ML estimates for known or invented materials.

[ML-r2SCAN+rVV10 with HSE06 band edges] P63/mmc MoTe2(0001) on Fm-3m PbTe(110): band offset VBM(MoTe₂) − VBM(PbTe) = -0.29 eV
[ML-r2SCAN+rVV10 with HSE06 band edges] AlGaN₂(010) [wurtzite (10-10)]/LiZnP(110): band offset VBM(AlGaN₂) − VBM(LiZnP) = -1.86 eV
[ML-r2SCAN+rVV10 with HSE06 band edges] SrS(100)/ZnGeP₂(110): band offset VBM(SrS) − VBM(ZnGeP₂) = -0.98 eV
[ML-r2SCAN+rVV10 with HSE06 band edges] P-3m1 Ge2As2Te5(0001) on R-3c LaAlO3(01-12): band offset VBM(Ge₂As₂Te₅) − VBM(LaAlO₃) = 1.88 eV
[ML-r2SCAN+rVV10 with HSE06 band edges] rhombohedral BaTiO₃(112̄0)/Ca₂Si(100): band offset VBM(BaTiO₃) − VBM(Ca₂Si) = -3.63 eV
[ML-r2SCAN+rVV10 with HSE06 band edges] Ca₂Ge(011)/Cu₂CdGeS₄(110): band offset VBM(Ca₂Ge) − VBM(Cu₂CdGeS₄) = 1.26 eV
[ML-r2SCAN+rVV10 with HSE06 band edges] SrTiO₃(100)/CrN(100): band offset VBM(SrTiO₃) − VBM(CrN) = -2.32 eV
[ML-r2SCAN+rVV10 with HSE06 band edges] monoclinic Ga₂O₃(100)/cubic La₂O₃(110): band offset VBM(Ga₂O₃) − VBM(La₂O₃) = -1.16 eV
[ML-r2SCAN+rVV10 with HSE06 band edges] CaZn₂As₂(0001)/BaCu₂Se₂(001): band offset VBM(CaZn₂As₂) − VBM(BaCu₂Se₂) = 0.38 eV
[ML-r2SCAN+rVV10 with HSE06 band edges] InGaO₃(0001)/trigonal GeO₂(101̄0): band offset VBM(InGaO₃) − VBM(GeO₂) = 0.58 eV
[ML-r2SCAN+rVV10 with HSE06 band edges] InGaN₂(010) [wurtzite (10-10)]/In₆WO₁₂(0001): band offset VBM(InGaN₂) − VBM(In₆WO₁₂) = 1.94 eV
[ML-r2SCAN+rVV10 with HSE06 band edges] P-3m1 CaMg2Bi2(0001) on I4/m Ba2CaWO6(101): band offset VBM(CaMg₂Bi₂) − VBM(Ba₂CaWO₆) = 4.16 eV
[ML-r2SCAN+rVV10 with HSE06 band edges] ZnSe(110)/K₂PtS₂(001): band offset VBM(ZnSe) − VBM(K₂PtS₂) = -2.19 eV
[ML-r2SCAN+rVV10 with HSE06 band edges] P-3m1 Ba3MgNb2O9(0001) on F-43m InP(110): band offset VBM(Ba₃MgNb₂O₉) − VBM(InP) = -1.67 eV
[ML-r2SCAN+rVV10 with HSE06 band edges] ZrSiO₄(100)/Si(100), fit 3: band offset VBM(ZrSiO₄) − VBM(Si) = -4.60 eV
[ML-r2SCAN+rVV10 with HSE06 band edges] LaVO₄(001)/InGaO₃(0001): band offset VBM(LaVO₄) − VBM(InGaO₃) = -0.38 eV
[ML-r2SCAN+rVV10 with HSE06 band edges] Fm-3m PbF2(111) on R-3m RbHoSe2(10-14) (remark: 4f levels left out): band offset VBM(PbF₂) − VBM(RbHoSe₂) = -2.79 eV
[ML-r2SCAN+rVV10 with HSE06 band edges] Sb₂Te₃(0001)/PbS(100): band offset VBM(Sb₂Te₃) − VBM(PbS) = -0.26 eV
[ML-r2SCAN+rVV10 with HSE06 band edges] R-3m NaLuS2(10-14) on P21/m PbTi3O7(100): band offset VBM(NaLuS₂) − VBM(PbTi₃O₇) = 0.95 eV
[ML-r2SCAN+rVV10 with HSE06 band edges] Pm-3m SrTiO3(110) on I-42d CuBSe2(101): band offset VBM(SrTiO₃) − VBM(CuBSe₂) = -2.60 eV
[ML-r2SCAN+rVV10 with HSE06 band edges] P2/c GdTaO4(11-1) on P4/nmm BiOI(001) (remark: 4f levels left out): band offset VBM(GdTaO₄) − VBM(BiOI) = -0.89 eV
[ML-r2SCAN+rVV10 with HSE06 band edges] ZnSe(110)/MgTe₂(110): band offset VBM(ZnSe) − VBM(MgTe₂) = -0.50 eV
[ML-r2SCAN+rVV10 with HSE06 band edges] K₂PtCl₆(111)/PbTi₃O₇(100): band offset VBM(K₂PtCl₆) − VBM(PbTi₃O₇) = -1.64 eV
[ML-r2SCAN+rVV10 with HSE06 band edges] P63/mmc K3P(10-10) on Pm-3m Ca3SnO(100): band offset VBM(K₃P) − VBM(Ca₃SnO) = -1.44 eV
[ML-r2SCAN+rVV10 with HSE06 band edges] trigonal Si₃N₄(101̄0)/PbF₂(111): band offset VBM(Si₃N₄) − VBM(PbF₂) = 1.64 eV
[ML-r2SCAN+rVV10 with HSE06 band edges] As₂Se₃(010)/tetragonal PbTiO₃(100): band offset VBM(As₂Se₃) − VBM(PbTiO₃) = 0.15 eV
[ML-r2SCAN+rVV10 with HSE06 band edges] GaAsO₄(0001)/Ca₃SnO(100): band offset VBM(GaAsO₄) − VBM(Ca₃SnO) = -5.37 eV
[ML-r2SCAN+rVV10 with HSE06 band edges] P-3m1 CaO2H2(0001) on Pmn21 Cu2CdSiSe4(010): band offset VBM(CaO₂H₂) − VBM(Cu₂CdSiSe₄) = -0.84 eV
[ML-r2SCAN+rVV10 with HSE06 band edges] CuPN₂(110)/Zn₂SnO₄(100) [spinel (110)]: band offset VBM(CuPN₂) − VBM(Zn₂SnO₄) = 1.43 eV
[ML-r2SCAN+rVV10 with HSE06 band edges] R-3m RbSmO2(0001) on Fd-3m Y2Ti2O7(110) (remark: 4f levels left out): band offset VBM(RbSmO₂) − VBM(Y₂Ti₂O₇) = 2.91 eV
[ML-r2SCAN+rVV10 with HSE06 band edges] Te₂O₅(100)/GaAs(110): band offset VBM(Te₂O₅) − VBM(GaAs) = -2.54 eV
[ML-r2SCAN+rVV10 with HSE06 band edges] TlI(010)/BaSnO₃(100), fit 2: band offset VBM(TlI) − VBM(BaSnO₃) = 1.60 eV